Estimates for ideal, clean interfaces

P63/mcm Ta5N6(0001) on Fm-3m Na2O(111)
functional: surrogate r2SCAN+rVV10
remark: this method failed a lab check: work of separation
ideal work of separation (W_sep): 1.11 J/m²

cubic Pd3Sn (110)/cubic RhSi (110)
functional: surrogate r2SCAN+rVV10
ideal work of separation (W_sep): 3.17 J/m²